Estimates for ideal, clean interfaces

| compound | functional | work per unit area to separate the interface into two free surfaces [J/m²] |
|---|---|---|
| cubic ZrW2(110) deposited on tetragonal titanium hydride (112) | estimated r2SCAN+rVV10 | 4.45 |
| hexagonal yttrium diboride (10-11) deposited on titanium disilicide (111) [Fddd] | estimated r2SCAN+rVV10 | 2.76 |
| orthorhombic zirconium monosilicide (111) deposited on cubic chromium(100) | estimated r2SCAN+rVV10 | 2.53 |
| P63/mmc Nb4AlC3(0001) on Pnma Ir2Si(001) | estimated r2SCAN+rVV10 | 5 |